Learned estimates of DFT results for possibly hypothetical materials (not simulated directly):

[ML-HSE06] B1 Nb1 O3 (space group Pmn2_1): estimated Eg = 1.67 eV
[ML-HSE06] Bi2 Pd1 Pt2 (space group R-3m): estimated Eg = 0.00 eV